Estimates from a network trained on simulations for possibly hypothetical materials:

We ran ML-RPBE on the (001) surface of TiWO4 in C2/m and found that its energy of oxygen adsorption with the revised Perdew–Burke–Ernzerhof (RPBE) functional is 0.0 eV. We ran ML-r²SCAN on the (001) face of CdSr2O3 in Immm, No. 71 and found that its ionization potential is 3.8 eV. When the VTe2–1L α-In2Se3 (tetrahedral In down) interface is calculated with ML-r2SCAN+rVV10 with HSE06 band edges (remark: this method failed a lab check), the electron Schottky barrier is 0.9 eV. When InScFr2I6 in Fm-3m, No. 225 is calculated with ML-HSEsol, the formation enthalpy is -1.3 eV per atom. When Mo2Nb2Ti3Hf in R3m, No. 160 is calculated with ML-r²SCAN, the Drude plasma energy ħΩ_p is 4.1 eV. We ran ML-r²SCAN on Bi2Ga3Cr3O12 in P21, No. 4 and found that its low-frequency dielectric constant is 20. When Al3YSm2Te9 in Cc, No. 9 is calculated with ML-r2SCAN+rVV10, the compression modulus is 33 GPa. When LiAl2NbO6 in P21/c is calculated with ML-r²SCAN (remark: without LO-TO splitting), the maximum zone-center phonon frequency (no LO-TO splitting) is 873 1/cm. We ran ML-HSE on calcium nitride chloride in P63/mmc, No. 194 and found that its high-frequency dielectric constant is 4.1. We ran ML-r²SCAN on Al3TlO7 in C2/m, No. 12 and found that its formation enthalpy is -2.4 eV per atom. When TiAl2 on top of diamond(111) is calculated with ML-r2SCAN with HSE06 band edges (remark: this method failed a lab check), the electron Schottky barrier is 4.1 eV. We ran ML-RPBE on the (110) surface of YFe5CuSiGe2 in I-43m and found that its energy of nitrogen adsorption with the revised Perdew–Burke–Ernzerhof (RPBE) functional is -1.1 eV. When the (0001) face of InScTeO6 in P-31c, No. 163 (from the bulk band edges) is calculated with ML-HSE, the ionization potential is 9.2 eV. When Sn0.11As0.51Te0.38 glass is calculated with ML-r2SCAN+rVV10 (remark: a learned potential made the glass), the elastic modulus (E) is 24 GPa. We ran ML-HSE on DyNd in R3m, No. 160 (remark: 4f levels left out) and found that its estimated electronic band gap is 0.0 eV. We ran ML-HSE06 + spin-orbit coupling on an In0.25Al0.125Ga0.625As/Al0.5In0.5P heterostructure, pseudomorphic on Si0.40625Ge0.59375(001) (remark: this method failed a lab check) and found that its Ev(In0.25Al0.125Ga0.625As) - Ev(In0.5Al0.5P) is 0.8 eV. When the (11-1) surface of Er2O2(SO4) in C2/c is calculated with ML-r2SCAN+rVV10, the specific surface energy is 1.1 J/m². We ran ML-r2SCAN+rVV10 on the (20-1) face of Bi4Te5O in Cm, No. 8 and found that its specific surface energy is 0.3 J/m². When OsBa3KO6 in R-3c, No. 167 is calculated with ML-r²SCAN, the valence-band hole effective mass is 11 m_0. When a KTaO3/AgNbO3 heterostructure, pseudomorphic on AgTaO3(001) is calculated with an ML model of a dielectric-dependent hybrid + spin-orbit coupling (remark: this method failed a lab check), the Ec(AgNbO3) - Ec(KTaO3) is -0.6 eV. We ran ML-r²SCAN on SrCuLa in Pnma, No. 62 and found that its formation enthalpy is 0.0 eV per atom. When LaIn6Ga5 in Cmmm is calculated with ML-r²SCAN, the estimated electronic band gap is 0.0 eV. When NiPt in P4/mmm, No. 123 is calculated with ML-r²SCAN, the Drude plasma energy ħΩ_p is 7.2 eV. We ran ML-RPBE on the (20-1) face of VRb2Te3 in C2/m, No. 12 and found that its energy of carbon adsorption with the revised Perdew–Burke–Ernzerhof (RPBE) functional is 4.3 eV.